Predictions of a model fitted to DFT (not first-principles results).

ML-HSE06 + spin-orbit coupling predicts that the AlAsSb (43.75% Sb)/ZnMgSe (12.5% Zn) heterojunction, strained to InP (001) (remark: this method failed a lab check) has a valence-band edge of the first layer above that of the second layer of 1.9 eV.

ML-r²SCAN predicts that Ag2Sb5AsS9 in R32 (remark: without LO-TO splitting) has an ω_max(Γ) of 303 cm^-1.

ML-GGA-PBEsol predicts that a Ta3AlFe9W3(013) slab in Immm, #71 has a specific surface energy of 3.4 J/m^2.

ML-r2SCAN+rVV10 with HSE06 band edges predicts that F on Se's site in W7MoSe16 in P-6m2 (remark: further charges may be stable) has a (1+/0) donor level above the valence band of 0.6 eV.